Estimates, from a fitted model

Each compound, then its ML-estimated bulk modulus [GPa]
DyAgSe2 (P-421m, no. 113), 57
arsenic(III) fluoride, 9
Dy0.6Sm0.4, 40
Sn3GeAgBi2I9, 20
Ca0.6Cu0.4GeO3, 90
Fe0.8Mn0.2, 140
Sr2Zn (R-3m), 19
Sr3GdMn2O8, 130
Fe1.56Sb0.44O4, 190
SbTi2, 110
La2Nd3P5, 80
cesium hexabromoselenate, 14
Ni2Mo3C0.41N0.59, 340
Rb2TeF6, 19
Fe71Ge29, 140
Mo3Au, 250
CdFeSbBr, 34
Nb6Sn3Mo6S20, 73
Fe3Ga2(SiO4)3, 170
dinickel germanide, 180
Bi2Te1.61S0.14Se1.19, 40
CePd4As12, 100
RbBaF3, 38
Eu2ZnO4, 130
BaEu2Ga2O7, 120
Sm7Ti8Sn10, 79
Au0.23Pd0.77Te2, 63
Cs6HgAs2S9, 17
Rb2Ce(PO4)2, 47
SmHf, 57
thulium tantalate (I41/amd, no. 141), 170
KIn5S8, 49